Neural-network predictions for possibly hypothetical materials (not calculations):

With ML-r²SCAN+SOC, we obtain for SnTeO4 (space group Pnma) a valence spin splitting of 0.00 meV.

Calculations on a (1-11) slab of La2O2(SO4) (lanthanum oxysulfate) (space group #15) with ML-DFT (r2SCAN) yield a filled surface states above valence top of 0.292 eV.

Calculations on Co3Fe2Al2TaP5 (space group #1) with ML-r²SCAN+rVV10 yield a largest atomic moment of 0.58 μB.

Calculations on Ni2HoSi (space group #62) with ML-DFT (r2SCAN) yield an absorption of a small sphere in water (700 to 1350 nm) of 4.35 μm²/μm³.